Learned estimates of DFT results for real and hypothetical materials (not calculations).

Q: What does ML-r2SCAN meta-GGA give for a-ZrO<sub>2</sub> covered by largely disordered LuTi (remark: a learned potential made the glass; this method failed a lab check)?
A: The effective metal work function is 3.51 eV.

Q: What does ML-r2SCAN meta-GGA give for a-HfSiO<sub>4</sub> covered by crystalline Ti<sub>3</sub>NbN<sub>4</sub> (remark: a learned potential made the glass; this method failed a lab check)?
A: The effective metal work function is 3.96 eV.

Q: What does ML-r2SCAN meta-GGA give for Ru3Rh on amorphous HfSiO4 (remark: a learned potential made the glass; this method failed a lab check)?
A: The effective metal work function is 4.70 eV.

Q: What does ML-r2SCAN meta-GGA give for a-HfO<sub>2</sub> covered by Hf<sub>3</sub>Ca (remark: a learned potential made the glass; this method failed a lab check)?
A: The effective metal work function is 3.26 eV.

Q: What does ML-r2SCAN meta-GGA give for Y3Rh on amorphous ZrO2 (remark: a learned potential made the glass; this method failed a lab check)?
A: The effective metal work function is 3.56 eV.

Task: estimate the ML-r2SCAN meta-GGA result for a-HfSiO<sub>4</sub> covered by Tc<sub>3</sub>Co (remark: a learned potential made the glass; this method failed a lab check).
Answer: effective metal work function 4.39 eV

Task: estimate the ML-r2SCAN meta-GGA result for a-SiO<sub>2</sub> covered by CuSi (remark: a learned potential made the glass; this method failed a lab check).
Answer: effective metal work function 4.26 eV

Task: estimate the ML-r2SCAN meta-GGA result for crystalline Tl3Y on amorphous ZrO2 with 2 O/nm² between them (remark: a learned potential made the glass; this method failed a lab check).
Answer: effective metal work function 3.72 eV